crystal  symmetry  method  gap slope with pressure [meV/GPa]
FeP2  Pmma  ML-DFT-r2SCAN  5
C10H14Cd2Cl4CuBr4S8  P-1  ML-r²SCAN+rVV10  -16
Ba2CaGe2O7  P-421m  ML-DFT-r2SCAN  49
K14Cr7Si4Bi2O39  Pnma  ML-DFT-r2SCAN  -9
MgSiAsP  I2_12_12_1  ML-DFT-r2SCAN  -35
TlBi2NiO6  R3  ML-r²SCAN+U  -8
AuSe2O5  C2/c  ML-r²SCAN+rVV10  -10
Na3VW3O9N  P2_13  ML-r²SCAN+U  -10
Ca2VAgSe2O9  Pnma  ML-DFT-r2SCAN  -27
Sc2SrSe4  C2/m  ML-r²SCAN+rVV10  -44
SrPbF6  Fm-3m  ML-DFT-r2SCAN  66
Ba2Mn2As2O  C2/m  ML-DFT-r2SCAN  -28
Mg3O(SeO4)2  Cmcm  ML-DFT-r2SCAN  21
BaSeO3  I422  ML-DFT-r2SCAN  -18
C7H8BrNO  P-1  ML-r²SCAN+rVV10  -98
Ba3TeS2  Immm  ML-r²SCAN+rVV10  -51
RuAsO4  Cmcm  ML-DFT-r2SCAN  -5
CoInGaF6  P312  ML-r²SCAN+U  -143
In2(CN2)3  R-3c  ML-r²SCAN+rVV10  34
BaLa2CN4  Cmcm  ML-DFT-r2SCAN  -24
MnWO3  P-1  ML-r²SCAN+U  -10
BaSrNi4V4O16  I-4c2  ML-r²SCAN+U  -11
C4H7ClINSe2  Cc  ML-r²SCAN+rVV10  -70
InGa2N3  Cmc2_1  ML-DFT-r2SCAN  28
Ga2GeSe4  C2/m  ML-r²SCAN+rVV10  -35
MnSb2O3Cl2  Pnma  ML-r²SCAN+rVV10  -51
RbCrP2O7  P21/c  ML-r²SCAN+U  45
Sr2CaV2O8  R-3m  ML-DFT-r2SCAN  11
Cs2Pb(OH)6  R-3  ML-DFT-r2SCAN  50
Zn2GeSb2O8  C2/c  ML-r²SCAN+U  15
SnGe2Te3  Cm  ML-DFT-r2SCAN  -99
Li2Au2Se7  P-1  ML-r²SCAN+rVV10  -86